Surrogate-model predictions

surrogate HSE06 predicts that the Sn–Zn complex (Sn_Al–Zn_Al) in AlN has a binding energy of the complex for neutral defects (positive = bound) of 4.39 eV. surrogate HSE06 predicts that the Se–Cr complex (Se_Si–Crᵢ) in Si (remark: shallow levels aren't counted) has a (+/0) CTL below the CBM of 0.11 eV. ML-predicted HSE06 gives the La–O complex (La_Hf–Oᵢ) in m-HfO₂ a binding energy of the complex for (La_Hf–Oᵢ)⁻ formed from La_Hf⁻ + Oᵢ⁰ (positive = bound) of 0.58 eV. ML-HSE06 gives B on Al's site next to Si on Al's site in θ-Al2O3 in C2/m a binding energy of the complex for Fermi energy at the conduction band edge (positive = bound) of 0.67 eV. estimated HSE06 gives migration of the vanadium interstitial in tetragonal O₂Zr in P4₂/nmc, tetragonal (q = +5) a migration barrier of 2.39 eV. ML-HSE06 gives the Lu–Sr complex (Lu_Si–Sr_Si) in quartz (O₂Si) in P3₂21, trigonal (remark: shallow levels aren't counted) a (−/2−) CTL above the VBM of 3.76 eV. ML-predicted HSE06 gives the B–Cl complex (B_Si–Cl_C) in 3C-CSi in F-43m, cubic a binding energy of the complex for Fermi energy at the valence band edge (positive = bound) of 2.66 eV. ML-predicted r²SCAN predicts that diffusion of the P_In-V_In complex in bixbyite In₂O₃ in Ia-3, cubic (q = -1) has a migration barrier of 2.66 eV. ML-predicted HSE06 gives the Zr–K complex (Zr_Ce–Kᵢ) in cubic CeO₂ (remark: shallow levels aren't counted) a (2+/+) CTL above the VBM of 0.64 eV. estimated r²SCAN gives migration of the W interstitial in β-Ga₂O₃ in C2/m, monoclinic (q = +4) a migration barrier of 1.45 eV. ML-predicted r²SCAN gives migration of the Pd interstitial in tetragonal OSn in P4/nmm, tetragonal (q = +1) a migration barrier of 0.61 eV. ML-HSE06 gives the Mn–W complex (Mn_Ga–W_Ga) in GaN a binding energy of the complex for (Mn_Ga–W_Ga)²⁺ formed from Mn_Ga⁰ + W_Ga²⁺ (positive = bound) of 1.03 eV. surrogate HSE06 predicts that the N–Cl complex (N_O–Clᵢ) in rutile GeO₂ has a binding energy of the complex for (N_O–Clᵢ)²⁺ formed from N_O⁰ + Clᵢ²⁺ (positive = bound) of 1.09 eV. estimated HSE06 gives the vacancy–O complex (V_Zr–Oᵢ) in ordered Hf₀.₅Zr₀.₅O₂ in Pc, monoclinic (ordered alloy phase) (remark: shallow levels aren't counted) a (0/2−) CTL below the CBM of 3.78 eV. ML-predicted r²SCAN predicts that vanadium migration by the interstitial mechanism in La2O3 in P-3m1 (hexagonal, charge +1) has a migration barrier of 1.28 eV.